A fitted model's guesses for real and hypothetical materials:

With ML-DD-r2SCANH with spin-orbit coupling, we obtain for Mg2SeS [P3m1] an estimated band gap of 4.76 eV.

With ML-r2SCAN meta-GGA, we obtain for the (0001) ZnSiBiSb surface [R3m] a surface energy γ of 0.31 J/m2.

Calculations on a substitutional Li impurity at the Cd site in CdBe2Se3 [Fdd2] with ML-r2SCAN with HSE06 band edges (remark: further charges may be stable) yield a (-1/0) defect level above the top of the valence band of 0.29 eV.

With ML-HSE06+SOC, we obtain for the In0.4375Ga0.5625As0.1875P0.8125–Al0.125In0.875P heterointerface on a (001) InP substrate (remark: this method failed a lab check) a CBO (In0.875Al0.125P relative to In0.4375Ga0.5625As0.1875P0.8125) of 0.06 eV.

Calculations on RbBa2Nb3O10 [P4/mmm] with ML-r2SCAN meta-GGA yield an elastic shear modulus of 47.1 GPa.

With ML-r2SCAN meta-GGA, we obtain for tantalum in gold at 900 K a grain boundary segregation free energy of -0.15 eV.

With ML-r2SCAN meta-GGA, we obtain for the (011) IrSiSb surface [Pbca] a surface energy γ of 1.26 J/m2.

Calculations on Na3Sc2PaSi4Se12 [P-1] with ML-r2SCAN+rVV10 yield an estimated band gap of 0.79 eV.